# ML estimates for possibly hypothetical materials (not first-principles results)

Formula	Space group	Case	Functional	Remark	Result
indium monoselenide (0001) (R3m) deposited on lead fluoride (111) (Fm-3m)	-	-	ML-r²SCAN+rVV10 with HSE06 band edges	-	valence band offset (film relative to the substrate) 1.77 eV
triple perovskite Ba<sub>3</sub>Nb<sub>2</sub>NiO<sub>9</sub>	-	at 300 K	ML-r²SCAN+U	-	κ<sub>L</sub> (isotopically pure) 5.4 W/(m K)
film of cesium sulfide (001) (Pnma) on sodium bismuthate (0001) (R-3)	-	-	ML-r²SCAN+rVV10	this method failed a lab check	work of separation per unit area 0.67 J m-2
Si	Fd-3m	Cd on Si's site	an ML model of the study of a defect (r²SCAN, against HSE06's band edges)	further charges may be stable	defect formation energy at mid-gap under the most favorable growth conditions 2.72 eV
Ni<sub>5</sub>GaO<sub>4</sub>	P-3m1	-	ML-r2SCAN meta-GGA	-	estimated band gap 0.00 eV
CaCoGe<sub>3</sub>	Pm-3n	-	ML-r2SCAN meta-GGA	-	estimated band gap 0.00 eV
Gd3AsO3	C2/m	As and Gd on each other's sites, charge: 0	ML-r2SCAN meta-GGA	-	site-exchange energy for two neighboring atoms 6.98 eV
SiO<sub>2</sub>-La<sub>2</sub>O<sub>3</sub>-TiO<sub>2</sub> glass (molar ratio 73:12.4:14.6)	-	-	ML-HSE06 hybrid DFT	a learned potential made the glass	estimated band gap including tail states 4.90 eV
Ge<sub>0.6875</sub>Si<sub>0.3125</sub>/cadmium telluride heterojunction, coherently strained to (001)-oriented Si	-	-	ML-HSE06+SOC	this method failed a lab check	conduction band offset (second layer relative to the first layer) -0.25 eV
Cr	Im-3m	dilute Mo solute	ML-r2SCAN meta-GGA	-	heat of solution ΔH<sub>sol</sub> from the pure element 0.59 eV
HfO<sub>2</sub>-CaO glass (molar ratio 90:10)	-	-	ML-r²SCAN with HSE06's shift	a learned potential made the glass; this method failed a lab check	estimated Tauc gap 5.53 eV
MgO-SiO<sub>2</sub>-Al<sub>2</sub>O<sub>3</sub> glass (molar ratio 47.2:40.4:12.4)	-	-	ML-r²SCAN+rVV10	a learned potential made the glass	ΔE<sub>form</sub> -3.04 eV per atom
ScVO2(SeO3)2	P21/c	C on O's site	ML-HSE06 hybrid DFT	further charges may be stable	transition level ε(0/−) measured from the VBM 2.70 eV
CoTaO₄	Pnc2, No. 30	-	ML-r2SCAN meta-GGA	-	low-frequency dielectric constant 23.0
amorphous Ge48Si27Al21Sr4 oxide	-	-	ML-r2SCAN meta-GGA	a learned potential made the glass	zero-frequency dielectric constant 5.98
SrGeSe<sub>2</sub>	C2/c	-	ML-r²SCAN+rVV10	-	ΔE<sub>f</sub> -1.26 eV per atom
Ir<sub>2</sub>NiGa (101) surface	I4/mcm	-	ML-r2SCAN meta-GGA	-	surface energy σ 2.23 J m-2
YCr<sub>2</sub>SbS<sub>8</sub>	P2<sub>1</sub>	-	ML-r²SCAN+U	-	ΔE<sub>f</sub> -0.91 eV per atom
Y<sub>5</sub>ZnSe<sub>4</sub>	I4/m	-	ML-r2SCAN meta-GGA	-	K<sub>0</sub> 74 GPa
film of SrSn<sub>2</sub>As<sub>2</sub>(0001) (R-3m) on MgTe<sub>2</sub>O<sub>5</sub>(010) (Pbcn)	-	-	ML-r²SCAN+rVV10	this method failed a lab check	work of separation per unit area 0.32 J m-2
Lu2CoMnO6	P21/c	(001) surface, from the bulk band edges	ML-r²SCAN+U	-	VBM depth below vacuum 4.76 eV
Ga16Y15MoO48	R3	-	ML-HSE06 hybrid DFT	-	estimated band gap 3.08 eV
ReC<sub>2</sub>O<sub>2</sub>I<sub>2</sub>	R-3	-	ML-r²SCAN and r²SCAN+rVV10	-	low-frequency dielectric constant 5.80
a-La<sub>0.9</sub>Tm<sub>0.1</sub>O<sub>1.5</sub> on a ML molybdenum disulfide substrate	-	-	ML-r²SCAN with hybrid band edges	a learned potential made the glass; this method failed a lab check; 4f levels left out	conduction band offset (insulator relative to the semiconductor) 3.73 eV
CaZn4S5	P213	(110) surface, from the bulk band edges	ML-r2SCAN meta-GGA	-	VBM depth below vacuum 6.05 eV
film of PdCoO<sub>2</sub>(01-15) (R-3m) on alumina(01-12) (R-3c)	-	-	ML-r²SCAN+rVV10	this method failed a lab check	work of separation per unit area 1.61 J m-2
Al<sub>0.375</sub>Ga<sub>0.625</sub>As<sub>0.625</sub>P<sub>0.375</sub>/AlSb<sub>0.5625</sub>As<sub>0.4375</sub> heterojunction, coherently strained to (001)-oriented GaAs	-	-	ML-HSE06+SOC	this method failed a lab check	conduction band offset (second layer relative to the first layer) -0.24 eV
NaGe<sub>2</sub>N<sub>3</sub> (110) surface	Cmc2<sub>1</sub>	-	ML-r²SCAN+rVV10	-	VBM depth below vacuum 4.95 eV
amorphous C49B36Zn15 at 2.527 g/cm³	-	-	ML-r²SCAN+rVV10	a learned potential made the glass	Young's modulus E 277 GPa
CuNbTe2	P63mc	-	ML-HSE06 hybrid DFT	-	estimated band gap 0.00 eV
SrO<sub>2</sub>·8H<sub>2</sub>O (010) surface	P2/c	-	ML-r2SCAN meta-GGA	-	surface energy σ 0.29 J m-2
interface between platinum digermanide and silicon(001)	-	-	ML-r2SCAN meta-GGA	-	γ<sub>int</sub> 0.47 J m-2